Machine-learning estimates, not calculations

P63/mmc CaIn2P2(10-12) on Fm-3m Na2Se(111)
functional: surrogate r²SCAN+rVV10
work of separation: 0.47 J/m²

tungsten(111) (Im-3m) on zinc sulfide (0001)A (P63mc)
functional: surrogate r²SCAN+rVV10
remark: this method failed a lab check: work of separation
work of separation: 2.11 J/m²

I4/mcm Co2B(101) on Pmn21 Cu2MgSiS4(010)
functional: surrogate r²SCAN+rVV10
remark: this method failed a lab check: work of separation
work of separation: 1.32 J/m²

Fm-3m Ir(111) on P-3m1 MgBr2(0001)
functional: surrogate r²SCAN+rVV10
remark: this method failed a lab check: work of separation
work of separation: 0.37 J/m²